Within ML-r2SCAN+rVV10, monolayer MoSSe (S side down) on Sb(01-12) is found to have an ideal work of separation (unrelaxed) of 0.37 J/m2.
Within ML-r2SCAN+rVV10, 1L tungsten disulfide/chromium(110) is found to have an ideal work of separation (unrelaxed) of 1.73 J/m2.
Within ML-r2SCAN+rVV10, 1L germanium monosulfide/niobium(110) is found to have an ideal work of separation (unrelaxed) of 4.92 J/m2.
Within ML-r2SCAN+rVV10, 1L MoSi2N4/bismuth(0001) is found to have an ideal work of separation (unrelaxed) of 0.24 J/m2.